Estimates, from a fitted model

Columns: ML-estimated Debye θ [K]; ML-estimated bulk modulus [GPa]; ML-estimated modulus of elasticity [GPa]
Sr0.4Eu0.6Co1.92As2: 255, 52, 104
Na2Cr3As3: 246, 46.9, 61
Ca4Y2SiNiO10: 509, 125, 150
TiTaSc [Im-3m]: 238, 93, 92
Fe2.92Ge0.96P0.06Te2: 212, 43.6, 62
CuBi3: 119, 39.5, 35.6
Re2Mo4Se8: 224, 51, 79
Ir0.58Rh0.36S0.1Se1.9: 241, 113, 116